# A fitted model's guesses for known or invented materials (not simulated directly)

At the ML-r2SCAN and r2SCAN+rVV10 level, ZrBr₂ (R3̄m) shows a high-frequency dielectric constant of 9.
According to ML-r2SCAN+U and HSE06, Sr2In2Ni2SnTeO12 (P-1) has a high-frequency dielectric constant of 3.7.